A fitted model's guesses for real and hypothetical materials:

formula & space group & theory & E_ad of Cl using RPBE [eV] \\
\hline
Mn3SiO8(110) & Pmc2_1, orthorhombic & ML-RPBE & 0.5 \\